Estimates for ideal, clean interfaces

When Pnnm RuSb2(110) on Pnma CaSnO3(100) is calculated with estimated r2SCAN+rVV10, the work of separation is 1 J/m². When I4/mcm Pt3Ge(112) on Pnma CsPbBr3(010) is calculated with estimated r2SCAN+rVV10 (remark: this method failed a lab check: work of separation), the work of separation is 0.8 J/m². We ran estimated r2SCAN+rVV10 on Pm-3n Mo3Ga(111) on R-3m RbLuO2(0001) (remark: this method failed a lab check: work of separation) and found that its work of separation is 0.5 J/m². We ran estimated r2SCAN+rVV10 on Co2MnSi(111) grown on ZrTe5(010) and found that its work of separation is 1.9 J/m². We ran estimated r2SCAN+rVV10 on PaIr3(100) grown on ScPt3(111) and found that its work of separation is 4.2 J/m². We ran estimated r2SCAN+rVV10 on KN3(112) grown on GaP(100) and found that its work of separation is 0.6 J/m². When TiAl3(001) grown on cubic TaN(100) is calculated with estimated r2SCAN+rVV10, the work of separation is 2.8 J/m². When MnPd(101) grown on TlF(001) is calculated with estimated r2SCAN+rVV10 (remark: this method failed a lab check: work of separation), the work of separation is 1 J/m². When MgMoN2(0001) grown on Li2O(111) is calculated with estimated r2SCAN+rVV10, the work of separation is 2.8 J/m². We ran estimated r2SCAN+rVV10 on CuAl2(101) grown on TaB(010) and found that its work of separation is 4.1 J/m². When Pnma HfSi(210) on C2/m Ni3Sn4(100) is calculated with estimated r2SCAN+rVV10, the work of separation is 2.9 J/m². When TiAl(101) grown on AlGaAs2(100) [zincblende (110)] is calculated with estimated r2SCAN+rVV10 (remark: this method failed a lab check: work of separation), the work of separation is 1.9 J/m².